These calculated values have been blurred a little, so none is exact.

For In on Ga's site next to Sc on Ga's site in wurtzite GaN (P63mc), we find the approximate HSE06 binding energy (positive if they attract) (between neutral defects) to be -0.5 eV.
For a system consisting of sample 3 of the contact of amorphous Ti₀.₅₀(Si,Ge)0.50 on Si₀.₅Ge₀.₅ with Ge replaced by Al at plane 4, site 3 (3 Ge and 1 Si neighbours), the approximate r²SCAN (VASP, relaxed) shift of the electron barrier is about 0.68 eV.
For an Al–vacancy defect pair (Al_Zn–Va_Zn) in monoclinic GaInO₄Zn (P2/m, ordered alloy structure), the metastable transition level above valence band (0/-1) at the approximate HSE06 level of theory is 1.3 eV.
Next is Nb on Zr's site next to Si on Zr's site in monoclinic ZrO2 (P21/c), where approximate HSE06 puts the binding energy (positive if they attract) (Nb_Zr(+1) + Si_Zr(0) → Nb_Zr–Si_Zr(+1)) at -0.16 eV.
Going by approximate HSE06, the migration barrier (within the (0 0 1) plane) for Alᵢ migration in hexagonal La₂O₃ (P-3m1, charge state +3) (remark: The lowest form distorts the whole of the smaller supercell, so paths through it had only the larger one's lighter search; The lowest form's or the saddle's largest moves, in the smaller cell and then in HSE06, add up to over 0.8 Å, so HSE06's value is less sure) should be about 1.10 eV.
Method: approximate HSE06 + SOC; property: electron barrier from the first layer into the second; structure: the Al₀.₃₇₅Ga₀.₆₂₅As₀.₉₃₇₅Sb₀.₀₆₂₅/Hg₀.₁₈₇₅Zn₀.₈₁₂₅S₀.₅₆₂₅Te₀.₄₃₇₅ heterojunction, (110) orientation, at the in-plane lattice constant of Ge (remark: this method failed a lab check: barrier for electrons); value: -0.39 eV.
For N on O's site next to Si on In's site in bixbyite In2O3 (Ia-3) (remark: the host may rearrange around N_O–Si_In(+2)), the transition level above valence band (+2/0) expected from approximate HSE06 is 1.78 eV.
The approximate r2SCAN number for the segregation energy (from the interior of Si0.25Ge0.75) of interstitial Cu at the Ge/Si₀.₂₅Ge₀.₇₅(001) interface (0.79 × 10¹⁴ atoms per square centimeter) (remark: another sort of site lies lower; the alloy is an ordered stand-in) is 0.01 eV.
Result for a W–vacancy defect pair (W_Hf–Va_Hf) in monoclinic ordered Hf₀.₅Zr₀.₅O₂ (Pc, ordered alloy structure) (remark: the host may rearrange around W_Hf–v_Hf(+1); W_Hf–v_Hf can rearrange into a lower defect; a level of W_Hf–v_Hf may be missing), approximate HSE06 level, metastable transition level above valence band (+1/0): 1.65 eV.
Note on a-HfO₂ with an Os₃Ta overlayer (remark: a learned potential made the glass): unrelaxed work of separation with approximate r2SCAN is 3.17 J/m².
Method: approximate HSE06; property: migration barrier (along [0 1 0]); structure: vacancy-mediated La diffusion on the Al sublattice in θ-Al₂O₃ (C2/m, charge state -3) (remark: The r2SCAN search in the smaller supercell gave a path whose top lies 0.3 eV above this path's highest saddle in that same cell); value: 2.88 eV.
Result for the aluminum dopant replacing silicon at site 1 of atomic plane 2 (coordinated by 4 Si) at the interface between silicon and amorphous Mo₀.₃₃Si₀.₆₇, sample 1, approximate r²SCAN (VASP, relaxed, force limit: 0.01) level, segregation energy from the bulk: about -0.60 eV.
Approximate r²SCAN+rVV10 predicts the work of separation for Ta(110) on α-cristobalite-structured SiO₂(001) (remark: this method failed its lab check) to be about 2.90 J/m².
